Predictions of a model fitted to DFT for real and hypothetical materials (not simulated directly):

| Compound | Space group | Method | Direct optical absorption coefficient α at λ = 589 nm [per μm] |
|---|---|---|---|
| K2CrCl5 | Fmm2 | ML-r2SCAN+U+rVV10 shifted to the HSE06 gap | 0.0 |
| Cs2TcI6 | Fm-3m | ML-r2SCAN+rVV10 shifted to the HSE06 gap | 2.1 |
| CuScSnS3 | Pnma | ML-r2SCAN shifted to the HSE06 gap | 0.1 |
| In2AgPbCl7 | C2/c | ML-r2SCAN+rVV10 shifted to the HSE06 gap | 0.0 |
| LiInBiBr6 | P-31c | ML-r2SCAN+U shifted to the HSE06 gap | 0.3 |
| NaBF4 | Pnma | ML-r2SCAN shifted to the HSE06 gap | 0.0 |
| EuHfSnS4 | Ama2 | ML-r2SCAN+rVV10 shifted to the HSE06 gap | 11.2 |
| Ba4Te3S | P2/c | ML-r2SCAN+rVV10 shifted to the HSE06 gap | 0.0 |
| PaF5 | Pnma | ML-r2SCAN+rVV10 shifted to the HSE06 gap | 0.0 |
| KAuTe | Pmma | ML-r2SCAN shifted to the HSE06 gap | 4.0 |
| Cs2HgI2F2 | I4/mmm | ML-r2SCAN+rVV10 shifted to the HSE06 gap | 0.0 |
| BiAsS2Cl2O6 | Cm | ML-r2SCAN shifted to the HSE06 gap | 0.0 |
| BaCo3O(PO4)3 | P2_1/m | ML-r2SCAN+U shifted to the HSE06 gap | 0.1 |
| BaB2F8 | P-1 | ML-r2SCAN shifted to the HSE06 gap | 0.0 |
| Nb3SCl7 | P3m1 | ML-r2SCAN+rVV10 shifted to the HSE06 gap | 5.3 |
| Y3Np8FeO24 | P-1 | ML-r2SCAN+U shifted to the HSE06 gap | 0.4 |
| CrS4O12 | P1 | ML-r2SCAN+U shifted to the HSE06 gap | 0.0 |
| Na2CaPbCl6 | C2/m | ML-r2SCAN+rVV10 shifted to the HSE06 gap | 0.0 |
| RbNaHfSe3 | Cmcm | ML-r2SCAN+rVV10 shifted to the HSE06 gap | 0.0 |
| Rb2Hg2PtCl8 | C2/m | ML-r2SCAN+rVV10 shifted to the HSE06 gap | 0.0 |
| HgBeTe2 | P-62m | ML-r2SCAN+rVV10 shifted to the HSE06 gap | 3.1 |
| CaSb2O4 | P4_2/mbc | ML-r2SCAN shifted to the HSE06 gap | 0.0 |
| Sn5O(SiO4)6 | R-3 | ML-r2SCAN shifted to the HSE06 gap | 0.0 |
| SrCa7Al2P8 | P-1 | ML-r2SCAN+rVV10 shifted to the HSE06 gap | 2.2 |
| Cs2RbInBi2 | Ibam | ML-r2SCAN+rVV10 shifted to the HSE06 gap | 22.9 |
| Sm3Mo2O9 | P6_222 | ML-r2SCAN shifted to the HSE06 gap | 3.7 |
| K3TeF7 | Cm | ML-r2SCAN shifted to the HSE06 gap + SOC | 0.0 |
| C14H18Ir | P4/nbm | ML-r2SCAN+rVV10 shifted to the HSE06 gap | 0.1 |
| HgNp(VO4)2 | C2/m | ML-r2SCAN shifted to the HSE06 gap | 0.0 |
| CaSi(PO4)2 | P-3 | ML-r2SCAN shifted to the HSE06 gap | 0.0 |
| ZnGaInTe4 | P6_3/mmc | ML-r2SCAN+rVV10 shifted to the HSE06 gap | 8.3 |
| CaTl2AuI6 | Aem2 | ML-r2SCAN+rVV10 shifted to the HSE06 gap | 9.8 |